# A fitted model's guesses

Calculations on Zr2CuBi3 in P-4m2 with ML-r2SCAN+rVV10 yield a maximum local moment m_max of 0.184 μ_B.
Calculations on Cr20Ta3B6 in Fm-3m, #225 with ML-r²SCAN yield a vibrational free energy at 100 K of 55.9 meV per atom.